Crystal; Space group; Case; Theory; Remark; Result
monoclinic Na2Sc(CO3)(PO4); P2_1/m; -; ML-r2SCAN; without LO-TO splitting; top zone-centre optical mode 1580 1/cm
CoCr2O3Br2 (2L); -; -; ML-r²SCAN+rVV10; this method failed a lab check; work of adhesion 0.281 J/m²
LiCu4B9Ti12N9I5; P1; -; ML-HSE06; -; predicted electronic band gap 0.00 eV
ZnMn2O4; I41/amd; Ir on Zn's site; ML-HSE06; further charges may be stable; acceptor level (1-/0) above E_v 2.72 eV
orthorhombic calcium yttrium oxide Ca3Y4O9; Cmm2; -; ML-r2SCAN; -; static k value 20.6
cubic CaCu3Al2Sb2O12; Pn-3; -; ML-r2SCAN; -; bulk elastic modulus 215 GPa
Ca2(O2)F2; C2/m; (110) surface, from the bulk band edges; ML-HSE06; -; valence band maximum below the vacuum level 6.34 eV
R-3m PdCoO2(0001) grown on Fmmm Cs2P3(111); -; -; ML-r²SCAN+rVV10; this method failed a lab check; interfacial work of separation 2.07 J/m²
Pm-3m MgPd(110) on C2/m AlNbO4(001); -; -; ML-r²SCAN+rVV10 with HSE06 band edges; this method failed a lab check; electron injection barrier 0.49 eV
trigonal CaCr2CdMo2O12; P3m1; -; ML-r2SCAN; -; predicted electronic band gap 0.36 eV
rhombohedral PCu3O3; R-3c; -; ML-r2SCAN; -; predicted electronic band gap 0.40 eV
hexagonal K6NaTh4TlSe12; P6_3/m; -; ML-r²SCAN+rVV10; -; electron effective mass m* 1.40 m_0
orthorhombic titanium tin sulfide TiSnS4; Cmc2_1; (010) surface plane; ML-r²SCAN+D4; -; valence band maximum below the vacuum level 5.83 eV
amorphous Ge18Te46S36; -; -; ML-r2SCAN; a learned potential made the glass; ε_s 15.9
Cs2Dy2MgZnTe6; C2/m; -; ML-r²SCAN and r²SCAN+rVV10; -; static k value 12.7
I4/mmm In(001)/I4_122 CdAs2(100) Schottky contact; -; -; ML-r²SCAN+rVV10 with HSE06 band edges; this method failed a lab check; electron injection barrier 0.16 eV